Estimates from a network trained on simulations for real and hypothetical materials

[an ML model of the study of a defect (r2SCAN+rVV10, against HSE06's band edges)] mercury magnesium barium telluride (Hg2MgBaTe4) in I-42m, O at an interstitial site (O_i) (remark: further charges may be stable): mid-gap defect formation energy in the most favourable chemical-potential limit = 2.26 eV
[ML-r2SCAN+rVV10 with HSE06 band edges] LiSrAs in P-6m2, Ca on Sr's site, in the growth that favours it most (remark: further charges may be stable): defect formation energy E^f for a mid-gap Fermi level = 0.23 eV
[ML-r2SCAN with HSE06 band edges] zinc tin oxide (ZnSnO3) in R3c, N at the O position (N_O), under the most favorable growth conditions for the defect (remark: further charges may be stable): defect formation energy E^f for a mid-gap Fermi level = 2.87 eV
[an ML model of the study of a defect (r2SCAN, against HSE06's band edges, with one trapped carrier's self-interaction removed)] strontium dysprosium magnesium oxide (Sr2Dy4MgO9) in P3m1, vacancy on the Mg sublattice (V_Mg) (remark: further charges may be stable): mid-gap defect formation energy in the most favourable chemical-potential limit = 0.65 eV
[ML-r2SCAN with HSE06 band edges] barium strontium oxide (BaSr3O4) in Cmmm, La at the Sr position (La_Sr), under the most favorable growth conditions for the defect (remark: further charges may be stable): defect formation energy E^f for a mid-gap Fermi level = -1.72 eV
[ML-r2SCAN with HSE06 band edges] barium magnesium niobium oxide (Ba3MgNb2O9) in P-3m1, Cl at the O position (Cl_O), under the most favorable growth conditions for the defect (remark: further charges may be stable): defect formation energy E^f for a mid-gap Fermi level = 1.00 eV
[ML-r2SCAN with HSE06 band edges] In5P3S3 in Pmm2, Tb on In's site, in the growth that favours it most (remark: further charges may be stable): defect formation energy E^f for a mid-gap Fermi level = 1.26 eV
[ML-r2SCAN with HSE06 band edges] Ca4Ga3O10Y in Cm, Ca on the Y site (Ca_Y), under the most favorable growth conditions for the defect (remark: further charges may be stable): defect formation energy E^f for a mid-gap Fermi level = -0.02 eV
[ML-r2SCAN with HSE06 band edges] Ca2O4Si in P2_1/c, As at the Si position (As_Si), under the most favorable growth conditions for the defect (remark: further charges may be stable): defect formation energy E^f for a mid-gap Fermi level = 0.85 eV
[ML-r2SCAN+rVV10 with HSE06 band edges] Au18K12O5S10 in P-62c, H at an interstitial site (H_i), under the most favorable growth conditions for the defect (remark: further charges may be stable): defect formation energy E^f for a mid-gap Fermi level = 1.28 eV
[ML-r2SCAN with HSE06 band edges] CdGeAsP in I212121, Fe on Cd's site, in the growth that favours it most (remark: further charges may be stable): defect formation energy E^f for a mid-gap Fermi level = 1.16 eV
[ML-r2SCAN+rVV10 with HSE06 band edges] As2Na8Se in C2/m, Se on the As site (Se_As), under the most favorable growth conditions for the defect (remark: further charges may be stable): defect formation energy E^f for a mid-gap Fermi level = -0.13 eV
[ML-r2SCAN with HSE06 band edges] ZnBe2Te3 in P63mc, Te vacancy, in the growth that favours it most (remark: further charges may be stable): defect formation energy E^f for a mid-gap Fermi level = 2.52 eV
[an ML model of the study of a defect (r2SCAN, against HSE06's band edges)] beryllium phosphide (BeP2) in C2/c, Mn at the P position (Mn_P) (remark: further charges may be stable): mid-gap defect formation energy in the most favourable chemical-potential limit = 2.87 eV
[ML-r2SCAN with HSE06 band edges] hafnium zirconium sulfide (HfZr2S6) in P-31m, vacancy on the S sublattice (V_S), under the most favorable growth conditions for the defect (remark: further charges may be stable): defect formation energy E^f for a mid-gap Fermi level = 1.03 eV
[ML-r2SCAN with HSE06 band edges] O3SiSr in Pnma, Tm at the Sr position (Tm_Sr), under the most favorable growth conditions for the defect (remark: further charges may be stable): defect formation energy E^f for a mid-gap Fermi level = -0.19 eV
[ML-r2SCAN+rVV10 with HSE06 band edges] mercury beryllium telluride (HgBeTe2) in I-42d, Ni at the Hg position (Ni_Hg), under the most favorable growth conditions for the defect (remark: further charges may be stable): defect formation energy E^f for a mid-gap Fermi level = 0.73 eV
[an ML model of the study of a defect (r2SCAN+rVV10, against HSE06's band edges)] AsCa4Li4Sb3 in Pm, Cr at the Li position (Cr_Li) (remark: further charges may be stable): mid-gap defect formation energy in the most favourable chemical-potential limit = 0.73 eV
[ML-r2SCAN+rVV10 with HSE06 band edges] BN3Zn3 in P3, B on the N site (B_N), under the most favorable growth conditions for the defect (remark: further charges may be stable): defect formation energy E^f for a mid-gap Fermi level = 3.91 eV
[ML-r2SCAN with HSE06 band edges] AsCuInO5 in P2_1/c, vacancy on the Cu sublattice (V_Cu), under the most favorable growth conditions for the defect (remark: further charges may be stable): defect formation energy E^f for a mid-gap Fermi level = 2.39 eV
[an ML model of the study of a defect (r2SCAN, against HSE06's band edges)] yttrium tantalum oxide (YTaO4) in I4_1/a, H at an interstitial site (H_i) (remark: further charges may be stable): mid-gap defect formation energy in the most favourable chemical-potential limit = 1.28 eV
[ML-r2SCAN with HSE06 band edges] Al2Sn(BO3)2F2 in I41/amd, Sb on Sn's site, in the growth that favours it most (remark: further charges may be stable): defect formation energy E^f for a mid-gap Fermi level = 1.31 eV
[ML-r2SCAN with HSE06 band edges] Ba3Cl6F3Y in Pnma, K at the Ba position (K_Ba), under the most favorable growth conditions for the defect (remark: further charges may be stable): defect formation energy E^f for a mid-gap Fermi level = -0.84 eV
[an ML model of the study of a defect (r2SCAN, against HSE06's band edges)] K2PdS in P63/mmc, Ba on K's site (remark: further charges may be stable): mid-gap defect formation energy in the most favourable chemical-potential limit = 0.48 eV
[ML-r2SCAN+rVV10 with HSE06 band edges] GeHgSe2Te2Zn2 in C2, vacancy on the Te sublattice (V_Te), under the most favorable growth conditions for the defect (remark: further charges may be stable): defect formation energy E^f for a mid-gap Fermi level = 1.51 eV
[ML-r2SCAN+rVV10 with HSE06 band edges] cobalt cadmium selenide (Co2CdSe3) in Cc, Co interstitial (Co_i), under the most favorable growth conditions for the defect (remark: further charges may be stable): defect formation energy E^f for a mid-gap Fermi level = 1.60 eV
[ML-r2SCAN+rVV10 with HSE06 band edges] silver indium aluminum selenide (Ag2InAlSe4) in I-4, Br at the Se position (Br_Se), under the most favorable growth conditions for the defect (remark: further charges may be stable): defect formation energy E^f for a mid-gap Fermi level = 0.73 eV
[ML-r2SCAN with HSE06 band edges] BCuSSe in Cc, N at the S position (N_S), under the most favorable growth conditions for the defect (remark: further charges may be stable): defect formation energy E^f for a mid-gap Fermi level = 2.09 eV
[ML-r2SCAN with HSE06 band edges] Ba3In2O6 in I4/mmm, Mg on In's site, in the growth that favours it most (remark: further charges may be stable): defect formation energy E^f for a mid-gap Fermi level = 0.55 eV
[an ML model of the study of a defect (r2SCAN+rVV10, against HSE06's band edges, with one trapped carrier's self-interaction removed)] Bi2OSe2 in P4/nmm, C at the Bi position (C_Bi) (remark: further charges may be stable): mid-gap defect formation energy in the most favourable chemical-potential limit = 3.32 eV
[ML-r2SCAN+rVV10 with HSE06 band edges] Y4Nb3AsS14 in Cmcm, F on S's site, in the growth that favours it most (remark: further charges may be stable): defect formation energy E^f for a mid-gap Fermi level = 0.87 eV
[ML-r2SCAN with HSE06 band edges] magnesium niobium nitride (Mg2NbN3) in C2/c, H at an interstitial site (H_i), under the most favorable growth conditions for the defect (remark: further charges may be stable): defect formation energy E^f for a mid-gap Fermi level = 0.96 eV